Estimates, from a fitted model

# ML-estimated elastic constant C33 [gigapascals]; ML-estimated incompressibility [GPa]; ML-estimated shear modulus [GPa]
ZnH<sub>2</sub>, 49 23 15.6
Hf<sub>0.85</sub>Zr<sub>0.15</sub>, 190 110 51
Ca<sub>3</sub>Ba<sub>2</sub>Cl<sub>3</sub>F<sub>7</sub>, 80 57 28.3
CoGaO<sub>3</sub>, 350 220 101
NaNiCl3, 46 24 10.9
KLiMoO<sub>4</sub>, 45 27 13.7
LuNi<sub>2</sub>Ge<sub>2</sub>C, 240 150 60
RbLi10Nb3SO16, 120 63 39.1
Mn<sub>2</sub>Sb<sub>4</sub>W<sub>3</sub>S<sub>14</sub>, 50 35 20.7
Tl<sub>3</sub>AsTe<sub>3</sub> (R3m), 30 18 5.6
Y<sub>2</sub>Cd<sub>3</sub>Ni<sub>2</sub>Ge<sub>7</sub>O<sub>22</sub>, 220 140 48.4
Te<sub>0.02</sub>Se<sub>0.98</sub>, 72 15 9.9
Ca<sub>3</sub>Yb<sub>4</sub>O<sub>9</sub>, 220 130 62
YbH<sub>7</sub>C<sub>11</sub>, 30 16 8.5
CoS<sub>5</sub>, 52 25 19.5
W0.95Mo0.05Se2, 56 50 37.2
La<sub>3</sub>Mg<sub>6</sub>Rh<sub>2</sub>, 90 51 23.3
CaNi(CO<sub>3</sub>)<sub>2</sub>, 120 100 51
Ge<sub>3</sub>Sb<sub>4</sub>, 65 42 21.6
Lu<sub>0.94</sub>Er<sub>0.06</sub>, 80 48 29.0